Learned estimates of DFT results for materials that may not exist:

Compound  Symmetry  Case  Theory  Remark  Result
tetragonal strontium iron phosphide SrFe2P2  I4/mmm  -  ML-r²SCAN  without LO-TO splitting  maximum zone-center phonon frequency (no LO-TO splitting) 360 cm-1
Hf3Ti3Ge2Si  P-1  (1-10) surface  ML-r²SCAN  -  electron work function 3.87 eV